Estimates for ideal, clean interfaces

According to ML-predicted r²SCAN+rVV10, AcH2(111) grown on Sb2Te2Se(0001) (remark: this method failed a lab check: work of separation) has a separation work of 1.12 J m-2.
At the ML-predicted r²SCAN+rVV10 level, TiSi2(001) (Fddd) grown on YSF(0001) (remark: this method failed a lab check: work of separation) shows a separation work of 0.91 J m-2.
At the ML-predicted r²SCAN+rVV10 level, R-3m PdCoO2(01-12) on Fm-3m Ca(110) shows a separation work of 2.76 J m-2.
At the ML-predicted r²SCAN+rVV10 level, Pm-3n V3Si(110) on Fm-3m SrF2(110) (remark: this method failed a lab check: work of separation) shows a separation work of 1 J m-2.